Estimates for ideal, clean interfaces

Q: What does surrogate r2SCAN+rVV10 give for Ni3Si (110) (Pm-3m) covered by FeNi (101) (P4/mmm)?
A: The W_sep is 4.38 J m-2.

Q: What does surrogate r2SCAN+rVV10 give for Sc2C (01-11) (P-3m1) covered by TaAs (103) (I41md)?
A: The W_sep is 2.18 J m-2.

Task: estimate the surrogate r2SCAN+rVV10 result for ZrCoBi (110) (F-43m) covered by ThSe2 (101) (Pnma).
Answer: W_sep 1.67 J m-2

Q: What does surrogate r2SCAN+rVV10 give for Ir (110) (Fm-3m) covered by Bi (0001) (R-3m)?
A: The W_sep is 2.66 J m-2.

Task: estimate the surrogate r2SCAN+rVV10 result for RbHoSe2 (11-20) (R-3m) covered by LaRh (010) (Cmcm) (remark: this method failed a lab check: work of separation).
Answer: W_sep 1.01 J m-2

Task: estimate the surrogate r2SCAN+rVV10 result for SrCaGe (001) (Pnma) covered by ZrB2 (0001) (P6/mmm) (remark: this method failed a lab check: work of separation).
Answer: W_sep 2.29 J m-2

Task: estimate the surrogate r2SCAN+rVV10 result for Pd3Sn (110) (Pm-3m) covered by Ni3S2 (10-11) (R32).
Answer: W_sep 2.09 J m-2

Task: estimate the surrogate r2SCAN+rVV10 result for NbIr (100) (P4/mmm) covered by TiH2 (101) (I4/mmm).
Answer: W_sep 3.84 J m-2

Task: estimate the surrogate r2SCAN+rVV10 result for TaN (10-10) (P-62m) covered by WC (10-11) (P-6m2).
Answer: W_sep 4.76 J m-2

Task: estimate the surrogate r2SCAN+rVV10 result for NbGe2 (10-11) (P6222) covered by Sn (110) (I41/amd).
Answer: W_sep 1.74 J m-2

Task: estimate the surrogate r2SCAN+rVV10 result for LaRhO3 (100) (Pnma) covered by YB6 (110) (Pm-3m) (remark: this method failed a lab check: work of separation).
Answer: W_sep 3.88 J m-2

Task: estimate the surrogate r2SCAN+rVV10 result for InGaSb2 (100) (P-4m2) [zincblende (110)] covered by AgInO2 (01-12) (R-3m).
Answer: W_sep 0.64 J m-2